# Output of a DFT surrogate for materials that may not exist (not simulated directly)

Q: What does ML-r2SCAN+rVV10 with HSE06 band edges give for Fm-3m Ac(111) on Fm-3m SrTe(100) (remark: this method failed a lab check)?
A: The hole barrier is 2.08 eV.

Task: estimate the ML-r2SCAN+rVV10 with HSE06 band edges result for the L10 MnPt(001)/tetragonal InGaP2(100) [zincblende (110)] interface (remark: this method failed a lab check).
Answer: hole barrier 0.98 eV

Q: What does ML-r2SCAN+rVV10 with HSE06 band edges give for the hexagonal Co(10-10)/tetragonal AgAlSe2(110) interface (remark: this method failed a lab check)?
A: The hole barrier is 1.60 eV.

Q: What does ML-r2SCAN+rVV10 with HSE06 band edges give for the cubic CoSi2(110)/orthorhombic Ba2ZnBi2(010) interface (remark: this method failed a lab check)?
A: The hole barrier is -0.17 eV.